Surrogate-model predictions

Task: estimate the ML-estimated HSE06 result for rhenium at a zinc site next to a lithium atom at an interstitial site in zinc-blende ZnS (remark: shallow levels aren't counted).
Answer: location of ε(+3/+2) above the valence band edge 0.21 eV

Task: estimate the ML-predicted HSE06 result for the 1NN complex of C substituting for Si with the Cl_Si substitutional defect in 4H-SiC (P63mc).
Answer: Fermi-level-dependent binding energy at the conduction band's bottom 0.77 eV